Machine-learning estimates, not calculations

Cmce LaOS(201) covered by P6/mmm NdGa2(10-12) by estimated r2SCAN+rVV10 (remark: this method failed a lab check: work of separation) -> interface separation energy 1.87 J/m2
Pm-3n Mo3Ga(100) covered by Pnma ZrPtGe(100) by estimated r2SCAN+rVV10 -> interface separation energy 4.11 J/m2
P-6m2 TaN(11-20) covered by P63/mmc Ti(0001) by estimated r2SCAN+rVV10 -> interface separation energy 5.15 J/m2
I41/amd Mo2N(100) covered by Pm-3m TiRe(111) by estimated r2SCAN+rVV10 -> interface separation energy 4.38 J/m2
Pna21 CdP2(100) covered by R-3m Sb(0001) by estimated r2SCAN+rVV10 (remark: this method failed a lab check: work of separation) -> interface separation energy 0.46 J/m2
P42/mnm SnO2(110) covered by Fm-3m Rb2S(110) by estimated r2SCAN+rVV10 -> interface separation energy 0.84 J/m2
Pa-3 MgSe2(100) covered by Fm-3m NbC(100) by estimated r2SCAN+rVV10 (remark: this method failed a lab check: work of separation) -> interface separation energy 0.8 J/m2
P63mc CdBr2(0001) covered by I4/mmm In(001) by estimated r2SCAN+rVV10 (remark: this method failed a lab check: work of separation) -> interface separation energy 0.25 J/m2
R-3m BaSiF6(11-20) on P63mc InN(0001)B by estimated r2SCAN+rVV10 -> interface separation energy 0.7 J/m2
Pnma LaLuO3(100) covered by Fd-3m Ge(110) by estimated r2SCAN+rVV10 -> interface separation energy 1.43 J/m2
Fm-3m LaH2(111) covered by Pm-3m HoRh(111) by estimated r2SCAN+rVV10 -> interface separation energy 2.25 J/m2
interface between K(110) and Ti-terminated Ti5Si3(0001) by estimated r2SCAN+rVV10 (remark: this method has passed no lab check, and failed one on pairs that react) -> work of interfacial separation per unit area 0.83 J/m2
Fd-3m PrPt2(100) on C2/m Pt3Si(10-1) by estimated r2SCAN+rVV10 -> interface separation energy 3.49 J/m2
interface between Ir(001) and VB(111) by estimated r2SCAN+rVV10 (remark: this method has passed no lab check, and failed one on pairs that react) -> work of interfacial separation per unit area 6.19 J/m2
Fm-3m NaF(100) covered by Fd-3m Ag2MoO4(110) by estimated r2SCAN+rVV10 -> interface separation energy 0.42 J/m2
I41/amd Sn(110) on Pnnm PtGe2(101) by estimated r2SCAN+rVV10 -> interface separation energy 1.64 J/m2
Pm-3m PdCu3(111) on Fm-3m Mg2Ge(111) by estimated r2SCAN+rVV10 (remark: this method failed a lab check: work of separation) -> interface separation energy 1.76 J/m2
Pm-3m ScPt(110) on Fm-3m CaF2(110) by estimated r2SCAN+rVV10 (remark: this method failed a lab check: work of separation) -> interface separation energy 0.99 J/m2
Pnma SrZrO3(010) on Cmcm SnSe(010) by estimated r2SCAN+rVV10 -> interface separation energy 0.89 J/m2
Pnma Sb2S3(100) covered by I-42d AgGaTe2(101) by estimated r2SCAN+rVV10 -> interface separation energy 0.22 J/m2
F-43m AlAs(100) covered by Cmcm NiB(110) by estimated r2SCAN+rVV10 (remark: this method failed a lab check: work of separation) -> interface separation energy 2.23 J/m2
P42/mnm MgSb2O6(001) on P63mc MgTe(10-10) by estimated r2SCAN+rVV10 -> interface separation energy 1.57 J/m2
Pm-3m HfRu(100) on Pm-3m BaSnO3(100) by estimated r2SCAN+rVV10 (remark: this method failed a lab check: work of separation) -> interface separation energy 3.85 J/m2
R-3m Ba3As2O8(0001) covered by Pnma SrCO3(001) by estimated r2SCAN+rVV10 -> interface separation energy 1 J/m2